Machine-learning estimates for possibly hypothetical materials:

| compound | symmetry | system | theory | frequency below which heat is carried (90%) [cm-1] |
|---|---|---|---|---|
| BaNbSbO6 | P312, no. 149 | absolute temperature 300 K | ML-r²SCAN | 191 |
| Ra5SrY4S12 | Amm2 | at 300 K | ML-r2SCAN+rVV10 | 151 |